Surrogate-model predictions

{"formula": "ZnTe", "sg": "F-43m", "case": "Ge on Zn's site next to a vacancy of Te", "xc": "ML-predicted DFT-HSE06", "pairing energy for neutral pair from neutral constituents (energy released on pairing) [eV]": 0.76}
{"formula": "diamond (C)", "case": "nearest-neighbor Sn(C)–Li(i) pair", "xc": "surrogate DFT-HSE06", "pairing energy for (Sn(C)–Li(i))^× formed from Sn(C)^× + Li(i)^× (energy released on pairing) [eV]": 1.37}
{"formula": "3C-CSi", "case": "nearest-neighbor Al(Si)–O(i) pair", "xc": "surrogate DFT-HSE06", "pairing energy for (Al(Si)–O(i))′ formed from Al(Si)′ + O(i)^× (energy released on pairing) [eV]": 0.09}
{"formula": "wurtzite GaN", "sg": "P63mc", "case": "Ag on Ga's site next to Ti on Ga's site", "xc": "estimated DFT-HSE06", "remark": "shallow levels aren't counted", "charge-state transition level (+/0) referenced to the VBM [eV]": 0.46}
{"formula": "Si", "case": "nearest-neighbor Cr(i)–K(i) pair", "xc": "surrogate DFT-HSE06", "pairing energy for neutral pair from neutral constituents (energy released on pairing) [eV]": 0.31}
{"formula": "ceria (CeO2)", "sg": "Fm-3m", "case": "Zr on Ce's site next to interstitial H", "xc": "estimated DFT-HSE06", "remark": "shallow levels aren't counted", "charge-state transition level (+/0) referenced to the VBM [eV]": 3.39}
{"formula": "AlN", "case": "nearest-neighbor Hf(Al)–Sr(Al) pair", "xc": "estimated DFT-HSE06", "pairing energy for (Hf(Al)–Sr(Al))^× formed from Hf(Al)^• + Sr(Al)′ (energy released on pairing) [eV]": 0.64}
{"formula": "α-Al2O3", "sg": "R-3c", "case": "nearest-neighbor B(Al)–Ga(Al) pair", "xc": "estimated DFT-HSE06", "pairing energy for (B(Al)–Ga(Al))′′′′ formed from B(Al)′′ + Ga(Al)′′ (energy released on pairing) [eV]": -0.06}
{"formula": "baddeleyite-type HfO2", "case": "nearest-neighbor B(Hf)–Lu(Hf) pair", "xc": "ML-estimated DFT-HSE06", "pairing energy for (B(Hf)–Lu(Hf))′′ formed from B(Hf)′ + Lu(Hf)′ (energy released on pairing) [eV]": 0.16}
{"formula": "Cu2O", "sg": "Pn-3m", "case": "interstitial Pd (Pd(i)) diffusion, cuprite, neutral charge state", "xc": "ML-DFT-HSE06", "migration barrier [eV]": 0.63}
{"formula": "diamond-cubic Ge", "sg": "Fd-3m", "case": "interstitial C next to interstitial H", "xc": "estimated DFT-HSE06", "pairing energy for (C(i)–H(i))′ formed from C(i)^× + H(i)′ (energy released on pairing) [eV]": 2.01}
{"formula": "cubic O3Y2", "sg": "Ia-3", "case": "nearest-neighbor S(O)–S(O) pair", "xc": "ML-predicted DFT-HSE06", "pairing energy for (S(O)–S(O))^••••• formed from S(O)^•• + S(O)^••• (energy released on pairing) [eV]": 0.28}